# Neural-network predictions for materials that may not exist (not calculations)

Crystal & Symmetry & Case & Theory & Remark & Result \\
\hline
orthorhombic AuPS & Pnma, orthorhombic & - & ML-r2SCAN+rVV10 & - & enthalpy of formation -0.07 eV/atom \\
Li2BaTiO4 & I-42m & - & ML-evGW0 & - & predicted bandgap energy 7.23 eV \\
monoclinic Na$_{2}$Ca$_{2}$MoO$_{6}$ & C2/m, monoclinic & - & ML-HSE & - & predicted bandgap energy 4.07 eV \\
Li2HfO3 & C2/c & - & ML-HSE & - & enthalpy of formation -2.87 eV/atom \\
arsenic-selenium-sulfur glass (36 at.% As, 25 at.% Se and 39 at.% S) & - & - & ML-HSE & a learned potential made the glass & predicted E$_{g}$ excluding tail states 2.47 eV \\
amorphous Hf47Zr30Al23 oxynitride with 6% N & - & - & ML-r2SCAN+rVV10 & a learned potential made the glass & E$_{form}$ -3.47 eV/atom \\
Ru(0001) on a B-terminated Mo$_{2}$B(001) (CuAl2 type) substrate & - & - & ML-r2SCAN+rVV10 & this method failed a lab check & work of separation (WoS) 5.19 J/m^2 \\
crystalline Ti$_{3}$Mo/a-Al$_{2}$O$_{3}$ interface, with 4.5 O/nm² at the interface & - & - & ML-r²SCAN & a learned potential made the glass; this method failed a lab check & effective workfunction Φ$_{eff}$ 3.77 eV \\
Ge$_{19.2}$Ta$_{8.8}$Al$_{4.6}$O$_{67.4}$ glass & - & - & ML-r²SCAN & a learned potential made the glass & E$_{form}$ -2.49 eV/atom \\
Si$_{20.1}$Na$_{19.2}$Al$_{4.4}$O$_{56.3}$ glass & - & - & ML-r2SCAN+rVV10 & a learned potential made the glass & material density 2.42 g/cm³ \\
NaSbO3–BiGa0.25Al0.75O3 heterointerface, pseudomorphic on CaHfO3(001) & - & - & an ML model of a dielectric-dependent hybrid with spin–orbit coupling & this method failed a lab check & conduction band lineup (BiAl$_{0.75}$Ga$_{0.25}$O$_{3}$ measured from NaSbO$_{3}$) 1.17 eV \\
monoclinic K$_{2}$HfAs$_{2}$N$_{7}$ & C2/m, monoclinic & - & ML-r2SCAN+U & - & hole mass 2.58 m₀ \\
junction between GaN and Mg$_{0.1875}$Zn$_{0.8125}$O, pseudomorphic on In$_{0.125}$Al$_{0.875}$N(0001) & - & - & ML-HSE06 with spin–orbit coupling & this method failed a lab check & conduction band lineup (Mg$_{0.1875}$Zn$_{0.8125}$O measured from GaN) -0.13 eV \\
Na2SrMo2O8 & C2/c & (100) surface & ML-r²SCAN & - & IP 6.76 eV \\
rhombohedral Sc$_{2}$Te$_{3}$ & R$\bar{3}$m, rhombohedral & - & ML-HSE06 with spin-orbit coupling where it matters, over all directions & - & electron band mass 0.61 m₀ \\
(112) tetragonal AgMgGa$_{3}$ surface & I$\bar{4}$m2, tetragonal & - & ML-r2SCAN+rVV10 & - & work function 4.22 eV \\